# ML estimates (not first-principles results)

Au(111)/SnO(001) stack; ML-r2SCAN+rVV10 with HSE06 band edges; φ<sub>Bn</sub>: -0.30 eV